The ML-estimated second-order elastic constant C33 of Cs4Ti5O12 (P-3m1, No. 164) has a value of 84 GPa.
Ce2Fe3B18; ML-estimated elastic constant C33; 451 GPa